Neural-network predictions for materials that may not exist

stack with a mixed oxide of terbium (75%) and barium (25%) between amorphous SiO2 and amorphous HfO2; ML-r²SCAN (remark: a learned potential made the glass; this method failed a lab check; the HfO2 is largely crystalline); threshold-voltage change (ΔV_TH): -0.723 V
amorphous SiO2/HfO2 interface with 10.9×10¹⁴ titanium atoms per cm² added as an oxide layer; ML-r²SCAN (remark: a learned potential made the glass; this method failed a lab check; the HfO2 is largely crystalline); threshold-voltage change (ΔV_TH): -0.090 V
stack with a mixed oxide of strontium (75%) and indium (25%) between amorphous SiO2 and amorphous HfO2; ML-r²SCAN (remark: a learned potential made the glass; this method failed a lab check; the HfO2 is largely crystalline); threshold-voltage change (ΔV_TH): -0.985 V
stack with a mixed oxide of tantalum (75%) and strontium (25%) between amorphous SiO2 and amorphous HfO2; ML-r²SCAN (remark: a learned potential made the glass; this method failed a lab check; the HfO2 is largely crystalline); threshold-voltage change (ΔV_TH): -0.440 V
amorphous SiO2/HfO2 with an oxide layer of 75% Mg and 25% In; ML-r²SCAN (remark: a learned potential made the glass; this method failed a lab check; the HfO2 is largely crystalline); threshold-voltage change (ΔV_TH): -0.320 V
amorphous SiO2/HfO2 with an oxide layer of 75% Ca and 25% Lu; ML-r²SCAN (remark: a learned potential made the glass; this method failed a lab check; the HfO2 is largely crystalline); threshold-voltage change (ΔV_TH): -0.737 V
stack with a mixed oxide of neodymium (75%) and aluminum (25%) between amorphous SiO2 and amorphous HfO2; ML-r²SCAN (remark: a learned potential made the glass; this method failed a lab check; the HfO2 is largely crystalline); threshold-voltage change (ΔV_TH): -0.455 V
stack with a mixed oxide of actinium (75%) and indium (25%) between amorphous SiO2 and amorphous HfO2; ML-r²SCAN (remark: a learned potential made the glass; this method failed a lab check; the HfO2 is largely crystalline); threshold-voltage change (ΔV_TH): -0.548 V